# Surrogate-model predictions for possibly hypothetical materials

Calculations on CaCu5-type ThIr5(0001)/hexagonal AlN(11-20) with ML-r²SCAN+rVV10 with HSE06 band edges (remark: this method failed a lab check) yield a p-type SBH of 2.5 eV. Calculations on triclinic Cu2 La18 Mn4 Sn6 Zn15 (P1) with ML-r²SCAN yield an imaginary dielectric function ε_2 (interband only) at 3 eV of 11. With ML-r²SCAN, we obtain for NiGePd (Im-3) an imaginary dielectric function ε_2 (interband only) at 1.25 eV of 33. Calculations on monoclinic Cd1 N10 O1 P6 (C2/m) with ML-r²SCAN+rVV10 shifted to the HSE06 gap yield a 589 nm refractive index of 2.0. Calculations on triclinic Ag2 Dy1 O2 Sc1 Se2 (P-1) (300 K) with ML-r²SCAN yield a % of heat-carrying phonon scattering from 4ph processes of 20. With ML-r²SCAN, we obtain for Mo2V2C3 (C2/m) an imaginary dielectric function ε_2 (interband only) at 1.25 eV of 33. Calculations on orthorhombic Au1 Pd9 Sn4 Y3 (Immm) with ML-r²SCAN yield a crystal density of 10 g/cc. Calculations on hexagonal Ga2 Mo1 O6 (P6_3/mcm) with ML-r²SCAN yield an electron effective mass m_e* along the c direction of 0.5 m_0. Calculations on a La atom occupying a Ba lattice site (La_Ba) in monoclinic Ba2 O7 Ta2 (C2/m) with ML-r²SCAN with HSE06 band edges (remark: further charges may be stable) yield a (+/0) thermodynamic transition level below the conduction band edge of 0.6 eV. Calculations on rhombohedral Cl1 Cu1 Hg2 O2 (R-3m) with ML-r²SCAN yield a shear wave velocity of 1.17 km s⁻¹. With ML-r²SCAN, against HSE06's band edges, we obtain for H in an interstitial position (H_i) in monoclinic Al1 Ba1 O6 Pr1 Ti1 (P2_1/m) (remark: 4f levels left out) a min(E_T − E_V, E_C − E_T) for the deepest defect level of 0.8 eV. Calculations on Cd2SnF6 (R3) with ML-r²SCAN+U yield an atomic volume of 15 Å³ per atom.